Approximate values: calculated results with some random noise added.

When the β-AlₓIn₁₋ₓGaO₃ (x = 0.75)/β-Ga₂O₃ heterojunction on a (−201) β-Ga₂O₃ substrate is treated with approximate dielectric-dependent hybrid + SOC, the electron barrier from the first layer into the second is -0.55 eV.
As for In0.5Ga0.5As/AlAs0.5Sb0.5 on InP(110), the hole barrier from the first layer into the second with approximate HSE06 + SOC comes out at 0.0 eV.
With approximate r2SCAN+rVV10 with HSE06 band edges, the conduction offset (film less substrate) for Fm-3m HfO2(110) on Pbcn Rh2O3(001) is about 2.1 eV.
Checked the approximate r2SCAN+rVV10 unrelaxed work of separation for the V(110)/h-BN monolayer junction and got 0.8 J/m².
If you need the upper bound on the migration barrier (within the (0 1 0) plane) for Ag migration by the interstitial mechanism in HfZrO4 (Pc, ordered ferroelectric, charge +2, unpaired electrons: 1), approximate r2SCAN gives about 1.8 eV.
Applied to the oxygen–indium complex (Oᵢ–In_Ga) in β-gallium oxide (#12), approximate HSE06 gives the metastable transition level above valence band (0/-1) as 3.13 eV.
[approximate HSE06 + SOC] The shift of the electron barrier for P for Si in plane 1 (site 1, with 3 Ge and 1 Si as neighbours) at a contact of amorphous Ti0.50(Si,Ge)0.50 on Si0.5Ge0.5, sample 15 is -0.42 eV.
Result for the nitrogen–aluminum complex (N_C–Al_Si) in β-silicon carbide, approximate HSE06 level, binding energy (positive if they attract) (Al_Si(-1) + N_C(+1) → Al_Si–N_C(0)): about 1.16 eV.
Going by approximate r2SCAN, the valence band offset (Ge less Si) for the interface of Ge on Si(111) should be 0.9 eV.
Next is the vacancy–titanium complex (V_Zr–Ti_Zr) in baddeleyite (zirconia) (remark: the host may rearrange around Ti_Zr–v_Zr(-2); Ti_Zr–v_Zr can rearrange into a lower defect), where approximate r2SCAN puts the transition level above valence band (-2/-4) at 1.25 eV.
Note on hydrogen diffusing interstitially in alumina (#12, θ-phase, charge state -1): upper bound on the migration barrier (within the (0 0 1) plane) with approximate r2SCAN is 1.8 eV.
The segregation energy (from the interior of Si0.5Ge0.5) obtained with approximate HSE06 for Ga substituting for Ge or Si at the Si₀.₅Ge₀.₅/Si(001) heterointerface (1.69×10¹⁴ per cm²) (remark: the alloy is an ordered stand-in) is about 0.07 eV.
For the conduction offset (film less substrate) of a trigonal SiO₂(10-10)/orthorhombic SrSi₆N₈(010) heterostructure, approximate r2SCAN+rVV10 with HSE06 band edges yields about 1.62 eV.
Turning to the nitrogen–nitrogen complex (N_O–N_O) in o-hafnium oxide (#29), the approximate r2SCAN lowest energy found relative to the nearest pair (charge -2, 3.8 Å apart) amounts to 0.04 eV.
The value we adopt for the approximate r2SCAN lowest energy found relative to the nearest pair (charge -3, 4.62 Å apart) of the yttrium–carbon complex (Y_Zr–C_O) in ordered Hf₀.₅Zr₀.₅O₂ (#7, an ordered alloy) is -0.46 eV.
